Ca2Si2AsP3 (space group C2)
functional: ML-HSE06+D3
predicted band gap: 1.7 eV

Ta0.44Al0.41Si0.15O2.015 glass
functional: ML-r2SCAN with HSE06's shift
remark: a learned potential made the glass; this method failed a lab check
predicted Tauc band gap: 5.0 eV

HfTeS (space group P-3)
functional: ML-r2SCAN+rVV10
remark: without LO-TO splitting
highest phonon wavenumber at q = 0 (without LO–TO splitting): 301 cm-1

Er on InAlAs2(110)
functional: ML-r2SCAN meta-GGA
interfacial energy γ: -2.9 J/m2

SrRhSn4 (130) surface (space group Cmcm)
functional: ML-RPBE
surface energy: 0.4 J/m2

ZnS0.5Te0.5/Hg0.0625Cd0.375Mg0.5625S on Zn0.9375Cd0.0625Se(110)
functional: ML-HSE06 + SOC
remark: this method failed a lab check
conduction band offset E_c(second layer) − E_c(first layer): -0.6 eV

Na3FeRh9 (space group R3)
functional: ML-r2SCAN meta-GGA
predicted band gap: 0.0 eV

Ba4La6Pu5Tl15Te18Se12 (space group Pm)
functional: ML-HSE06 hybrid DFT
predicted band gap: 0.9 eV

Cr3SnC (011) surface (space group Cmcm)
functional: ML-BEEF-vdW, on RPBE's structures
OH adsorption energy (BEEF-vdW): -0.9 eV

amorphous Sb50In10Ge5Se35
functional: ML-r2SCAN+rVV10
remark: a learned potential made the glass
mass per unit volume: 5.7 g/cm^3

SrBaO2 (space group I41/amd), Sr-on-Ba antisite defect (Sr_Ba), Δμ at the growth limit of lowest defect ΔH_f
functional: ML-r2SCAN with HSE06 band edges
remark: further charges may be stable
defect formation energy E^f for a mid-gap Fermi level: -0.1 eV

Mg2Ti3O8 (space group P63mc), H at an interstitial site (H_i)
functional: ML-DD-RSH-CAM
remark: further charges may be stable
(0/+1) level relative to the valence band maximum: 4.6 eV

P63/mmc MoSe2(0001) on I4/mcm CsN3(101)
functional: ML-r2SCAN+rVV10 with HSE06 band edges
valence band offset E_v(film) − E_v(substrate): 0.6 eV

BeZnSn2N4 (space group I-42m), H at an interstitial site (H_i)
functional: an ML model of the study of a defect (r2SCAN, against HSE06's band edges)
remark: further charges may be stable
defect formation enthalpy at mid-gap E_F under the growth conditions most favourable to the defect: 0.4 eV

CaMg3Zn4Sn4 (space group P3m1)
functional: ML-r2SCAN meta-GGA
remark: without LO-TO splitting
highest phonon wavenumber at q = 0 (without LO–TO splitting): 236 cm-1

Al16As15Ga6S63 glass
functional: ML-r2SCAN+D3
remark: a learned potential made the glass
predicted band gap excluding tail states: 2.1 eV

non-crystalline Ca74Nb22Zr4
functional: ML-r2SCAN meta-GGA
remark: a learned potential made the glass
energy of formation ΔE_f: 0.2 eV per atom

HoMg16Ni7 (space group Im-3)
functional: ML-r2SCAN meta-GGA
shear modulus: 31 GPa

YInO3 (space group P63cm), interstitial H, in the growth that favours it most
functional: ML-r2SCAN with HSE06 band edges
remark: further charges may be stable
defect formation energy E^f for a mid-gap Fermi level: 0.1 eV

Os3Si7 (111) surface (space group Im-3m)
functional: ML-r2SCAN meta-GGA
electron work function: 4.8 eV

hexagonal MoTe2(0001) covered by AgCl(110), coincidence cell 2
functional: ML-r2SCAN+rVV10 with HSE06 band edges
valence band offset E_v(film) − E_v(substrate): -0.8 eV

P42/mnm Ti2N(210) on Fd-3m Si(110)
functional: ML-r2SCAN+rVV10
remark: this method failed a lab check
interface separation energy: 3.3 J/m2

GdIrSi3 (space group P-1)
functional: ML-r2SCAN meta-GGA
predicted band gap: 0.0 eV

amorphous Si51Al31Y18 oxide
functional: an ML model of a learned potential
density (d): 2.9 g/cm^3